Estimated by a model fitted to DFT

1. bixbyite Sc2O3, vacancy on the Sc site beside La substituting for Sc: ML-HSE06 (remark: shallow levels aren't counted) transition level above valence band (0/-1) 1.83 eV
2. α-Al2O3, Ge on Al's site next to interstitial C: ML-HSE06 reaction energy gain for Ge_Al(+1) + C_i(-1) → Ge_Al–C_i(0) 1.25 eV
3. HfZrO4 (space group Pc), 1NN complex of a single Na interstitial with a single H interstitial, an ordered alloy: ML-predicted HSE06 binding energy associated with H_i(-1) + Na_i(+1) → H_i–Na_i(0) 0.41 eV
4. molybdenite (MoS2) (space group P63/mmc), first-neighbour pair formed by the I_S substitutional defect and Mg occupying one Mo site: ML-predicted HSE06 (remark: shallow levels aren't counted) energy of the -1/-2 transition above the valence band top 0.67 eV
5. zinc-blende InP (space group F-43m), interstitial Ni directly beside Zn at a site normally held by In: estimated HSE06 binding energy (positive if they attract) (Zn_In(-1) + Ni_i(0) → Zn_In–Ni_i(-1)) 0.23 eV
6. diamond cubic Si (space group Fd-3m), interstitial C atom directly beside one Mn atom in an interstitial position: ML-predicted HSE06 (remark: shallow levels aren't counted) transition level for +1/0 relative to the VBM 0.84 eV
7. alpha-Ge, complex of a Cu_i interstitial and a nickel atom at an interstitial site: ML-predicted HSE06 fixed-charge binding energy for Cu_i(+1) + Ni_i(0) → Cu_i–Ni_i(+1) 0.11 eV
8. monoclinic ZrO2 (space group P21/c), nearest-neighbour pair of interstitial Cu and substitutional Lu on the Zr site: surrogate HSE06 binding energy (positive if they attract) (Fermi level at mid-gap) 0.33 eV
9. sphalerite (ZnS), one Si atom in place of a host Zn atom directly beside a single Al atom replacing Zn: ML-predicted HSE06 (remark: shallow levels aren't counted) ε(+3/+1) above the valence band maximum 1.95 eV
10. wurtzite GaN, Cl on N's site next to P on Ga's site: ML-predicted HSE06 binding energy with the Fermi level at the conduction band's bottom 1.28 eV
11. zinc-blende ZnSe, Ge on Zn moving with a neighbouring V_Zn in charge state 0: ML-estimated r2SCAN migration barrier 1.76 eV
12. B4 ZnO, Zn on O's site next to interstitial N: surrogate HSE06 binding energy (positive if they attract) (Zn_O(+2) + N_i(+1) → Zn_O–N_i(+3)) 2.21 eV
13. HfO2 (space group Pca21), Ba on Hf's site next to P on O's site: estimated HSE06 defect-pair binding energy for Ba_Hf(-2) + P_O(+1) → Ba_Hf–P_O(-1) 1.25 eV
14. β-Ga2O3, Pt on interstitial sites in the +4 charge state: estimated HSE06 energy barrier for diffusion (excluding formation) 1.77 eV
15. wurtzite AlN (space group P63mc), Mn_Al substitution beside Hf in place of one Al atom: ML-HSE06 binding energy (positive if they attract) (Fermi level at the valence band's top) -1.06 eV
16. zinc-blende GaAs (space group F-43m), substitutional Be on the Ga sublattice paired with a Cr_i interstitial: ML-predicted HSE06 reaction energy gain for Be_Ga(-1) + Cr_i(+2) → Be_Ga–Cr_i(+1) 0.86 eV
17. 4H-SiC, As at a site normally held by Si in the first coordination shell of a single Ag atom replacing Si: estimated HSE06 fixed-charge binding energy (q = 0) 0.57 eV
18. α-quartz SiO2, interstitial N beside interstitial Cu: ML-predicted HSE06 binding energy of the -2 complex -0.1 eV
19. bixbyite Y2O3, Ge substituting for Y paired with a single Sb atom replacing Y at nearest-neighbour distance: ML-estimated HSE06 (remark: shallow levels aren't counted) transition level above valence band (-3/-4) 5.61 eV
20. hafnon, HfSiO4, nearest-neighbor pair of interstitial Cu and Mo substituting for Si: ML-estimated HSE06 (remark: shallow levels aren't counted) transition level below conduction band (+2/+1) 4.03 eV
21. C (space group Fd-3m), single Lu atom replacing C adjacent to substitutional Se on the C site: ML-HSE06 (remark: shallow levels aren't counted) ε(+3/+2) referenced to the valence band edge 0.18 eV
22. rock-salt MgO, P on Mg's site next to interstitial Be: ML-estimated HSE06 (remark: shallow levels aren't counted) transition level above valence band (+1/0) 5.19 eV
23. c-In2O3, lanthanum in place of one indium atom paired with substitutional phosphorus on the oxygen sublattice: surrogate HSE06 fixed-charge binding energy for La_In(0) + P_O(+5) → La_In–P_O(+5) 0.23 eV
24. 3C-GaP, C substituting for Ga paired with Mo substituting for Ga: ML-estimated HSE06 binding energy (positive if they attract) (C_Ga(+1) + Mo_Ga(+1) → C_Ga–Mo_Ga(+2)) 0 eV
25. SiGe, interstitial Cr atoms carrying total charge -1, ordered zinc-blende: ML-r2SCAN rate-limiting migration barrier 0.85 eV
26. Si2N2O (space group Cmc21), migration of interstitial C, orthorhombic, charge -2: surrogate r2SCAN migration energy 1.26 eV
27. 2H-WS2, substitutional Ti on the W sublattice paired with interstitial H: estimated HSE06 equilibrium binding energy at mid-gap 1.44 eV